ML estimates for materials that may not exist (not calculations):

| formula | space group | method | electron effective mass m* [m_0] |
|---|---|---|---|
| orthorhombic mercury vanadium oxide Hg₄V₂O₇ | Pnma | ML-r²SCAN | 0.85 |
| orthorhombic calcium zirconium nitride Ca₄ZrN₄ | P2₁2₁2 | ML-r²SCAN | 0.48 |
| triclinic C₁₁H₁₂N₂S | P1̄ | ML-r²SCAN+rVV10 | 5.0 |
| Mg2Sc3VS8 | P1 | ML-r²SCAN, without spin-orbit coupling, over all directions | 4.1 |
| monoclinic AsBiS₃ | P2₁/m | ML-r²SCAN+rVV10 | 0.33 |
| monoclinic AcNa₉S₁₂Si₄ | C2 | ML-r²SCAN | 1.05 |
| Sn6H16N2O7As2Zn | P-1 | ML-r²SCAN+rVV10 | 0.75 |
| C10H12O4 | P21/c | ML-r²SCAN+rVV10 | 4.4 |